Learned estimates of DFT results for real and hypothetical materials (not calculations).

With ML-r2SCAN meta-GGA, we obtain for Ca2PdRh2 [R-3m] a formation energy of -0.4 eV/atom.

Calculations on TiSb on InP(001) with ML-r2SCAN meta-GGA yield an interface energy of 0.2 J/m².